Predictions of a model fitted to DFT for real and hypothetical materials (not simulated directly)

Compound, Symmetry, System, Method, Remark, Result
Cu₃U₂Ru₄(10-1) surface, C2/m, -, ML-r2SCAN, -, E_surf 1.81 J/m2
rhodium pernitride, Pa-3, -, ML-r2SCAN, -, G 155 GPa
BaRh₄B₄, P4₂/nmc, "B hopping between interstitial positions, path: the easiest", ML-r²SCAN on a learned potential's paths, -, E_mig 0.89 eV
CsZr₂Cl₇, P2₁/m, -, ML-r²SCAN+rVV10, -, effective mass of a hole (m*h) 4.5 m_0
I-43d Bi₄Ge₃O₁₂(100)/Fm-3m ZrO₂(110) heterojunction, -, -, ML-r²SCAN+rVV10 with HSE06 band edges, -, hole barrier from the film into the substrate 0.09 eV
ZnBe₂Te₃, C2, "Te diffusion via vacancies, ion charge: -2, path: the easiest", ML-r²SCAN+rVV10 on a learned potential's paths, -, E_mig 1.71 eV
Ti₄RuO₂(001) surface, I4/mmm, -, ML-r2SCAN, -, vacuum work function 2.67 eV
interface of InAsP (P content 31.25%) with Al₀.₀₆₂₅Ga₀.₉₃₇₅As₀.₃₁₂₅Sb₀.₆₈₇₅ on a (001) GaSb substrate, -, -, ML-HSE06 with spin–orbit coupling, this method failed a lab check, hole barrier from the first layer into the second layer -0.55 eV
Ir2VTe4, P-3m1, -, ML-r²SCAN+U+rVV10, -, formation energy per atom -0.28 eV/atom
Mn₂ZrO, P6₃/mmc, -, ML-r2SCAN, -, G 72 GPa
interface of InGaAs (In content 31.25%) with AlGaAs (Al content 93.75%) on a (110) GaAs substrate, -, -, ML-HSE06 with spin–orbit coupling, this method failed a lab check, hole barrier from the first layer into the second layer 0.70 eV
KZnAl₂P₃(111) surface, Ama2, -, ML-r2SCAN, -, E_vac − E_VBM 4.27 eV